# Values estimated by a neural network for real and hypothetical materials (not first-principles results)

[ML-r2SCAN] monoclinic Na₄RhWO₆ in No. 5: hole effective mass = 11.8 m_0
[ML-r²SCAN+U] rhombohedral Ni₂FeTaO₆ in No. 146: hole effective mass = 5.3 m_0
[ML-r2SCAN] monoclinic ordered Ba₁.₂₅Sr₀.₇₅F₅ in No. 12: hole effective mass = 10.0 m_0
[ML-r²SCAN+rVV10] monoclinic CsNb₂PS₁₀ in No. 7: hole effective mass = 5.3 m_0
[ML-r²SCAN+rVV10] orthorhombic ordered NaZrTlBr₁.₅Cl₄.₅ in No. 41: hole effective mass = 2.04 m_0
[ML-r2SCAN] triclinic Mg₆AgH₆F₁₀ in No. 2: hole effective mass = 7.6 m_0
[ML-r²SCAN+rVV10] monoclinic C₁₀H₈Ta₄O₃S in No. 4: hole effective mass = 4.4 m_0
[ML-r²SCAN+rVV10, without spin-orbit coupling, averaged at 300 K, over all directions] orthorhombic ZnSnAsP in No. 24: ⟨m_h*⟩ = 0.37 m_0